Estimated by a model fitted to DFT

- Pd3Sn(111) (Pm-3m)/CsS(010) (Immm) stack: ML-estimated r²SCAN+rVV10 (remark: this method failed a lab check: work of separation) ideal work of separation 0.83 J/m2
- BaSnO3(100) (Pm-3m)/Ca4P2O(001) (I4/mmm) stack: ML-estimated r²SCAN+rVV10 ideal work of separation 1.74 J/m2
- P63/m Nb3S4(10-10) on Amm2 KNbO3(010): ML-estimated r²SCAN+rVV10 (remark: this method failed a lab check: work of separation) ideal work of separation 1.48 J/m2
- Li2PdO2(001) (Immm)/AlP(111)B (F-43m) stack: ML-estimated r²SCAN+rVV10 ideal work of separation 0.38 J/m2
- NbRu(101) (P4/mmm)/CdS(110) (F-43m) stack: ML-estimated r²SCAN+rVV10 (remark: this method failed a lab check: work of separation) ideal work of separation 2.09 J/m2
- RhTe(10-10) (P6_3/mmc)/Pt2Si(101) (I4/mmm) stack: ML-estimated r²SCAN+rVV10 ideal work of separation 1.27 J/m2
- Fm-3m HfC(100) on P4/mmm TlAlF4(001): ML-estimated r²SCAN+rVV10 (remark: this method failed a lab check: work of separation) ideal work of separation 0.36 J/m2
- I4/mcm CuAl2(110) on Im-3m Fe(110): ML-estimated r²SCAN+rVV10 ideal work of separation 4.02 J/m2
- Sr(001)/SrHfO3(001): ML-estimated r²SCAN+rVV10 (remark: this method failed a lab check: a work of adhesion's change between two substrates) ideal work of separation 0.98 J/m2
- Cr3Si(111) (Pm-3n)/Mo2C(010) (Pbcn) stack: ML-estimated r²SCAN+rVV10 ideal work of separation 5.32 J/m2
- I4/mcm Hf2Si(001) on P-3m1 Ag2F(10-10): ML-estimated r²SCAN+rVV10 ideal work of separation 3.88 J/m2
- RbMnF3(100) (Pm-3m)/CaHCl(001) (P4/nmm) stack: ML-estimated r²SCAN+rVV10 ideal work of separation 0.41 J/m2